Estimated by a model fitted to DFT

| Formula | Symmetry | System | Method | Result |
|---|---|---|---|---|
| diamond cubic Si | - | defect pair of Mn at an interstitial site and H at an interstitial site (Mn_{i}–H_{i}) | ML-DFT-HSE06 | complex binding energy for (H_{i}–Mn_{i})[0] from H_{i}[-1] + Mn_{i}[+1] (energy released on pairing) 1.9 eV |
| ordered Hf0.5Zr0.5O2 | Pc | defect pair of Co at an interstitial site and La incorporated on the Hf sublattice (Co_{i}–La_{Hf}), ordered alloy structure | ML-predicted DFT-HSE06 | complex binding energy for (La_{Hf}–Co_{i})[0] from La_{Hf}[-1] + Co_{i}[+1] (energy released on pairing) 0.39 eV |
| zinc-blende CdTe | F-43m | I on Te's site next to interstitial Na | surrogate DFT-HSE06 | complex binding energy for neutral pair from neutral constituents (energy released on pairing) -0.11 eV |
| wurtzite AlN | P63mc | Hf on Al's site next to interstitial Mn | ML-predicted DFT-HSE06 | complex binding energy for (Hf_{Al}–Mn_{i})[0] from Hf_{Al}[0] + Mn_{i}[0] (energy released on pairing) 1.05 eV |
| alpha-Al2O3 | - | defect pair of S incorporated on the O sublattice and Ba incorporated on the Al sublattice (S_{O}–Ba_{Al}) | ML-DFT-HSE06 | complex binding energy for neutral pair from neutral constituents (energy released on pairing) 1.58 eV |
| BN | F-43m | O on N's site next to interstitial F | surrogate DFT-HSE06 | complex binding energy for (O_{N}–F_{i})[0] from O_{N}[+1] + F_{i}[-1] (energy released on pairing) 2.03 eV |
| beta-Si3N4 | P63/m | defect pair of a Si vacancy and Ta incorporated on the Si sublattice (V_{Si}–Ta_{Si}) | ML-predicted DFT-HSE06 | complex binding energy for (Ta_{Si}–V_{Si})[0] from Ta_{Si}[+1] + V_{Si}[-1] (energy released on pairing) 1.96 eV |
| wurtzite GaN | - | defect pair of vanadium at an interstitial site and interstitial N | ML-estimated DFT-HSE06 | complex binding energy for (N_{i}–vanadium_{i})[+2] from N_{i}[0] + vanadium_{i}[+2] (energy released on pairing) 2.23 eV |
| bixbyite In2O3 | - | defect pair of Ta incorporated on the In sublattice and Ni incorporated on the In sublattice (Ta_{In}–Ni_{In}) | ML-predicted DFT-HSE06 | complex binding energy for (Ni_{In}–Ta_{In})[+2] from Ni_{In}[0] + Ta_{In}[+2] (energy released on pairing) 0.18 eV |
| InGaZnO4 | P2/m | defect pair of Si incorporated on the O sublattice and Mg incorporated on the Ga sublattice (Si_{O}–Mg_{Ga}), ordered alloy structure | surrogate DFT-HSE06 | complex binding energy for (Mg_{Ga}–Si_{O})[+5] from Mg_{Ga}[-1] + Si_{O}[+6] (energy released on pairing) 3.17 eV |
| 2H-WSe2 | P63/mmc | defect pair of Ga incorporated on the W sublattice and Ga incorporated on the W sublattice (Ga_{W}–Ga_{W}) | ML-DFT-HSE06 | complex binding energy for neutral pair from neutral constituents (energy released on pairing) 0.77 eV |
| rock-salt MgO | - | defect pair of Li at an interstitial site and H at an interstitial site (Li_{i}–H_{i}) | ML-DFT-HSE06 | complex binding energy for (H_{i}–Li_{i})[+2] from H_{i}[+1] + Li_{i}[+1] (energy released on pairing) -0.22 eV |
| rutile TiO2 | - | defect pair of P incorporated on the Ti sublattice and Mg incorporated on the Ti sublattice (P_{Ti}–Mg_{Ti}) | estimated DFT-HSE06 | complex binding energy for neutral pair from neutral constituents (energy released on pairing) 2.92 eV |
| 2H-WS2 | - | defect pair of N at an interstitial site and Te incorporated on the S sublattice (N_{i}–Te_{S}) | estimated DFT-HSE06 | complex binding energy for (Te_{S}–N_{i})[+1] from Te_{S}[0] + N_{i}[+1] (energy released on pairing) 0.01 eV |
| 4H-SiC | P63mc | Cl on Si's site next to vanadium (V, which isn't a vacancy) on Si's site | surrogate DFT-HSE06 | complex binding energy for (Cl_{Si}–vanadium_{Si})[+2] from Cl_{Si}[+2] + vanadium_{Si}[0] (energy released on pairing) 0.74 eV |
| cubic Sc2O3 | - | defect pair of Sr incorporated on the Sc sublattice and Al incorporated on the Sc sublattice (Sr_{Sc}–Al_{Sc}) | ML-estimated DFT-HSE06 | complex binding energy for EF at the CBM (energy released on pairing) 0.27 eV |